Approximate values from a learned model (not first-principles results):

When FeAl(BO3)2 (space group R32) (300 K) is calculated with ML-r²SCAN+U, the isotopically pure lattice thermal conductivity is 18.8 W m-1 K-1.
When Hf2H2Pt2S9 (space group R-3) is calculated with ML-HSE06+D3, the static dielectric constant is 11.1.